Estimated by a model fitted to DFT

orthorhombic Pt₃Ge₂(101)/orthorhombic HfSi(001) stack by ML-estimated r2SCAN+rVV10 → interfacial work of separation 3.11 J/m²
cubic GeTe(110)/cubic BaSnO₃(110) stack by ML-estimated r2SCAN+rVV10 → interfacial work of separation 1.32 J/m²
hexagonal Ru(10-10)/orthorhombic Cs₂Se₃(010) stack by ML-estimated r2SCAN+rVV10 (remark: this method failed a lab check: work of separation) → interfacial work of separation 1.52 J/m²
cubic HoTe(100)/orthorhombic BaAg₂(112) stack by ML-estimated r2SCAN+rVV10 → interfacial work of separation 1.1 J/m²
P63/mcm Ta5N6(10-10) on P63/mmc Ti(10-11) by ML-estimated r2SCAN+rVV10 → interfacial work of separation 5.53 J/m²
Pd(111)/N-ended Ta₂N(0001) stack by ML-estimated r2SCAN+rVV10 (remark: this method has passed no lab check, and failed one on pairs that react) → interfacial work of separation 2.51 J/m²
cubic ZnSe(110)/orthorhombic Ge₂ON₂(110) stack by ML-estimated r2SCAN+rVV10 → interfacial work of separation 0.64 J/m²
P63/mmc Zr2InN(0001) on Pmmn CuTe(001) by ML-estimated r2SCAN+rVV10 → interfacial work of separation 2.39 J/m²
Rh(001)/C-ended Ti₃AlC(111) stack by ML-estimated r2SCAN+rVV10 (remark: this method has passed no lab check, and failed one on pairs that react) → interfacial work of separation 5.68 J/m²
Pnma PdSi(011) on P63/mmc Li3P(10-10) by ML-estimated r2SCAN+rVV10 (remark: this method failed a lab check: work of separation) → interfacial work of separation 1.21 J/m²
R-3c TeO3(01-12) on F-43m BN(100) by ML-estimated r2SCAN+rVV10 → interfacial work of separation 4.47 J/m²
hexagonal WC(10-10)/cubic PaAs(100) stack by ML-estimated r2SCAN+rVV10 → interfacial work of separation 2.95 J/m²